Approximate values: calculated results with some random noise added.

Question: For a Zr$_2$Si/AlN(000-1) Schottky contact (remark: this method failed its lab check), what is the electron barrier in approximate r2SCAN with HSE06 band edges? Answer: 2.49 eV.
Approximate HSE06 + spin-orbit coupling | Al0.9375Ga0.0625As0.4375Sb0.5625/In0.5625Al0.4375As on InP(001) | electron barrier from the first layer into the second | about -0.46 eV
Method: approximate r2SCAN; property: migration barrier (along [0 0 1]); structure: W$_{\mathrm{i}}$ diffusion in zircon-type hafnium orthosilicate (q=+2, unpaired electrons: 2); value: 1.12 eV.
Applied to In substituting for Ge at the interface between GaAs and the Ge(001) substrate (1.55×10¹⁴ per cm²), approximate r2SCAN gives the segregation energy (from the interior of Ge) as about -0.8 eV.
The value we adopt for the approximate r2SCAN solute-vacancy binding energy (positive if they attract) of diffusion of the Pd$_{\mathrm{Nb}}$-V$_{\mathrm{Nb}}$ complex in niobium metal (Nb) is about 0.30 eV.
For a system consisting of Pb_Ge or Pb_Si at the Si$_{0.5}$Ge$_{0.5}$/Ge(001) heterointerface (1.55×10¹⁴ per cm²) (remark: the alloy is an ordered stand-in), the approximate r2SCAN segregation energy (from the interior of Si0.5Ge0.5) is -0.06 eV.
Evaluating the metastable transition level above valence band (-2/-3) for F on O's site next to interstitial H in wurtzite BeO (P63mc) with approximate HSE06 gives about 9.90 eV.
